Estimated by a model fitted to DFT

Calculations on the tetragonal SrGa4(101)/hexagonal WC(10-11) interface with ML-estimated r2SCAN+rVV10 yield an interface separation energy of 2.87 J m-2.
With ML-estimated r2SCAN+rVV10, we obtain for the trigonal HfSe2(0001)/monoclinic Cu2SnS3(010) interface an interface separation energy of 0.26 J m-2.
Calculations on the cubic Xe(111)/orthorhombic Ca3SiO(110) interface with ML-estimated r2SCAN+rVV10 yield an interface separation energy of 0.17 J m-2.
Calculations on the cubic V(100)/tetragonal Nd2O2Te(103) interface with ML-estimated r2SCAN+rVV10 (remark: this method failed a lab check: work of separation) yield an interface separation energy of 1.83 J m-2.
Calculations on Fm-3m CoSi2(110) on Pm-3m YZn(110) with ML-estimated r2SCAN+rVV10 yield an interface separation energy of 3.01 J m-2.
Calculations on the interface between CuZn(110) and HfO2(001) (tetragonal zirconia structure) with ML-estimated r2SCAN+rVV10 (remark: this method failed a lab check: a work of adhesion's change between two substrates) yield a work of interfacial separation per unit area of 0.88 J m-2.
With ML-estimated r2SCAN+rVV10, we obtain for the cubic TiTc(111)/cubic Cs(111) interface an interface separation energy of 0.94 J m-2.
Calculations on the cubic LaRu2(100)/cubic PrPt2(110) interface with ML-estimated r2SCAN+rVV10 yield an interface separation energy of 3.61 J m-2.